# Output of a DFT surrogate

We ran ML-r2SCAN meta-GGA on Sc2Rh3Al (R-3m) and found that its elastic constant (C33) is 284 GPa. When Mg4NaCu4 (P-1) is calculated with ML-r2SCAN meta-GGA, the elastic constant (C33) is 89 GPa.